ML estimates:

Calculations on the (Cu_Hf + Hf_Cu) defect complex in Hf₂CuZn₃ in Pmm2 (charge: 0) with ML-r²SCAN yield an E_f (close antisite pair) of 1.63 eV.
With ML-HSE, we obtain for P₃H₉C₁₀F₂ in P1̄ a predicted Eg of 4.39 eV.
With ML-r2SCAN+rVV10, we obtain for In(001)/1L-BiOBr an unrelaxed work of separation W_sep of 0.29 J/m^2.
With ML-r²SCAN, we obtain for YGa7(BF4)8 in I-42m a bulk modulus B0 of 12.6 GPa.
Calculations on amorphous In₂O₃–Al₂O₃–CaO (36 mol% In₂O₃, 24 mol% Al₂O₃, 40 mol% CaO) with ML-r²SCAN (remark: a learned potential made the glass) yield an εs of 12.9.
With ML-r2SCAN+rVV10 with HSE06 band edges, we obtain for tetragonal SnO₂(110) contacted by rhombohedral Bi(0001) (remark: this method failed a lab check) an electron barrier height of -0.35 eV.
With ML-r²SCAN, we obtain for an isolated Fe impurity in Ni in P6₃/mmc an enthalpy of solution from the pure element of -0.24 eV.
With ML-r2SCAN+rVV10 with HSE06 band edges, we obtain for rhombohedral NaYS₂(0001) contacted by orthorhombic Co₂Si(001) (remark: this method failed a lab check) an electron barrier height of 1.83 eV.